Machine-learning estimates for possibly hypothetical materials (not calculations):

Oxygen vacancy diffusion in GeO₂ (germanium dioxide) (Pna2₁, no. 33) (ion charge: 3, path: the easiest) was studied in ML-r²SCAN on a learned potential's paths, where its activation energy for migration equals 0.89 eV.

Ga migration by the vacancy mechanism in ZnGa2SiO6 (Imma) (charge: 3, path: the easiest) was studied in ML-r²SCAN on a learned potential's paths, where its activation energy for migration equals 1.15 eV.

Al migration by the interstitial mechanism in EuAl2P2 (P63/mmc) (path: the easiest) was studied in ML-r²SCAN+rVV10 on a learned potential's paths, where its activation energy for migration equals 0.77 eV.

Within ML-r²SCAN on a learned potential's paths, manganese vacancy diffusion in NbMnPt₂ (P4/mmm, no. 123) (path: the easiest) is found to have an activation energy for migration of 1.50 eV.

Actinium vacancy diffusion in AcHf₄Si₈ (P4̄2m, no. 111) (path: the easiest) was studied in ML-r²SCAN on a learned potential's paths, where its activation energy for migration equals 2.72 eV.

Within ML-r²SCAN on a learned potential's paths, diffusion of interstitial gallium in SrTi₂Ga₄ (I4/mmm, no. 139) (path: the easiest) is found to have an activation energy for migration of 0.32 eV.

Aluminum vacancy diffusion in GaAlAs₂ (P4̄m2, no. 115) (ion charge: 3, path: the easiest) was studied in ML-HSE06 on a learned potential's paths, where its activation energy for migration equals 1.94 eV.

Copper vacancy diffusion in BaScCuTe₃ (P312, no. 149) (ion charge: 1, path: the easiest) was studied in ML-r²SCAN+rVV10 on a learned potential's paths, where its activation energy for migration equals 1.14 eV.

Uranium vacancy diffusion in UVB₄ (Pbam, no. 55) (path: the easiest) was studied in ML-r²SCAN on a learned potential's paths, where its activation energy for migration equals 3.70 eV.

Diffusion of interstitial silicon in HgGa₂Si₆Se₂ (P3̄m1, no. 164) (ion charge: 1, path: the easiest) was studied in ML-r²SCAN on a learned potential's paths, where its activation energy for migration equals 0.74 eV.

Within ML-r²SCAN+rVV10 on a learned potential's paths, lanthanum vacancy diffusion in La₂OSe₂ (P4/nmm, no. 129) (ion charge: 3, path: the easiest) is found to have an activation energy for migration of 1.52 eV.

Zn migration by the interstitial mechanism in ZnSc2O4 (Fd-3m) (charge: 2, path: the easiest) was studied in ML-r²SCAN on a learned potential's paths, where its activation energy for migration equals 0.58 eV.

Gallium vacancy diffusion in Ga₂SbAs (P4̄m2, no. 115) (ion charge: 3, path: the easiest) was studied in ML-r²SCAN+rVV10 on a learned potential's paths, where its activation energy for migration equals 1.49 eV.

Within ML-r²SCAN+U on a learned potential's paths, oxygen vacancy diffusion in bunsenite (nickel oxide) (ion charge: -2, path: the easiest) is found to have an activation energy for migration of 2.76 eV.

Potassium vacancy diffusion in KBe₂(GaO₃)F₂ (C2, no. 5) (ion charge: 1, path: the easiest) was studied in ML-HSE06 on a learned potential's paths, where its activation energy for migration equals 0.80 eV.

Diffusion of interstitial barium in Ba₂GeHfO₆ (Cm, no. 8) (ion charge: 2, path: the easiest) was studied in ML-HSE06 on a learned potential's paths, where its activation energy for migration equals 0.40 eV.

Within ML-r²SCAN+rVV10 on a learned potential's paths, diffusion of interstitial selenium in Ag₆TaVSe₈ (P4̄m2, no. 115) (path: the easiest) is found to have an activation energy for migration of 0.50 eV.

Within ML-r²SCAN+rVV10 on a learned potential's paths, oxygen vacancy diffusion in CoHf₂O₅ (P2₁/m, no. 11) (ion charge: -2, path: the easiest) is found to have an activation energy for migration of 0.68 eV.

Within ML-HSE06 on a learned potential's paths, zinc vacancy diffusion in Zn₄InAlO₇ (P6₃/mmc, no. 194) (ion charge: 2, path: the easiest) is found to have an activation energy for migration of 1.13 eV.

Within ML-r²SCAN+rVV10 on a learned potential's paths, zinc vacancy diffusion in HgZn₃Se₄ (P4̄3m, no. 215) (ion charge: 2, path: the easiest) is found to have an activation energy for migration of 1.22 eV.

O migration by the interstitial mechanism in Sr4NdGaO10 (P63/mcm) (path: the easiest) was studied in ML-r²SCAN on a learned potential's paths, where its activation energy for migration equals 1.24 eV.

Within ML-HSE06 on a learned potential's paths, germanium vacancy diffusion in EuZnGeS₄ (Fddd, no. 70) (ion charge: 3, path: the easiest) is found to have an activation energy for migration of 1.23 eV.

Mg migration by the vacancy mechanism in Mg2Mn(PO4)2 (P21/c) (charge: 2, path: the easiest) was studied in ML-HSE06 on a learned potential's paths, where its activation energy for migration equals 2.03 eV.

Diffusion of interstitial oxygen in Sn₂Sb₂O₅ (P2/m, no. 10) (path: the easiest) was studied in ML-r²SCAN+rVV10 on a learned potential's paths, where its activation energy for migration equals 0.73 eV.